* Sr2ZrSnO6 in Fm-3m: ML-r2SCAN highest phonon frequency 848 cm-1
* Rb4ZnBr6 in R-3c: ML-r2SCAN+rVV10 highest phonon frequency 173 cm-1
* Sr4In7Bi21Te42S3 in Cc: ML-r2SCAN+rVV10 highest phonon frequency 245 cm-1
* Li2AlGaSe8 in Pnma: ML-r2SCAN highest phonon frequency 378 cm-1
* Pr(SO4)F in P21/c: ML-r2SCAN highest phonon frequency 1267 cm-1
* TaCo4SbIClO8 in P-1: ML-r2SCAN+U highest phonon frequency 800 cm-1
* Rb2UWSb2O12 in Pmc21: ML-r2SCAN highest phonon frequency 941 cm-1
* KRbGd2S4 in P63/mmc: ML-r2SCAN+rVV10 highest phonon frequency 307 cm-1
* Rb2BeAs2S7 in P-1: ML-r2SCAN+rVV10 highest phonon frequency 598 cm-1
* Er2ZrAl4CuSeO14 in P2: ML-r2SCAN highest phonon frequency 830 cm-1
* cubic vacancy-ordered double perovskite Rb2TeI6: ML-r2SCAN+rVV10 highest phonon frequency 179 cm-1
* Sc2S3 in R-3c: ML-r2SCAN highest phonon frequency 402 cm-1